amorphous indium potassium oxide (In$_{0.83}$K$_{0.17}$O$_{1.33}$) was studied in ML-r²SCAN+rVV10 (remark: a learned potential made the glass), where its gravimetric density equals 6.27 g/cm³.
AgTcO4 (I41/a) was studied in ML-r²SCAN, where its hole effective mass m$_h$* equals 3.5 mₑ.
Within ML-r²SCAN+rVV10, cubic Sn$_2$Nb$_3$S$_4$O$_2$ (P$\bar{4}$3m) is found to have a plasma energy ħω_p of 2.36 eV.
A Se substitutional on Sb in Al$_4$BiSb$_3$ (I$\bar{4}$2m, no. 121) was studied in ML-r²SCAN with HSE06 band edges (remark: further charges may be stable), where its trap level E$_t$ − E$_v$ (+/0) equals 1.35 eV.
Y on Cd's site in HgCd2SeS2 (Cmc21) (in the growth that favours it most) was studied in ML-r²SCAN+rVV10 with HSE06 band edges (remark: further charges may be stable), where its ΔH$_f$ (E$_F$ = E$_{VBM}$ + E$_g$/2) equals 0.48 eV.
Within ML-r²SCAN+rVV10, an As(0001) contact to 1L PdSe$_2$ is found to have an unrelaxed separation energy per unit area of 0.30 J m⁻².
Within ML-r²SCAN+rVV10, a LiF(100)/Sb$_2$Te$_3$(0001) junction (remark: this method failed a lab check) is found to have a work per unit area to separate the interface into two free surfaces of 0.23 J m⁻².
Within ML-r²SCAN+rVV10 with HSE06 band edges, CuBr(110) deposited on PbS(110) is found to have a valence band discontinuity ΔE$_v$ (positive if higher in CuBr) of -0.22 eV.
Within ML-r²SCAN, YAs on AlN(10-10) is found to have a specific interface energy γ$_i$ of 2.21 J m⁻².
a ZrSiS contact to 1L WSSe (S side down) was studied in ML-r²SCAN+rVV10 with HSE06 band edges (remark: this method failed a lab check), where its Schottky barrier height for electrons equals 0.88 eV.
A neutral Ge vacancy in Y4Si3Ge3N8O6 (Pmn21) (Ge-rich) was studied in ML-r²SCAN, where its ΔE$_f$ equals 6.02 eV.
a crystalline V$_3$Pd/HfO$_2$ stack was studied in ML-r²SCAN (remark: a learned potential made the glass; this method failed a lab check), where its Φ$_m$,eff equals 3.92 eV.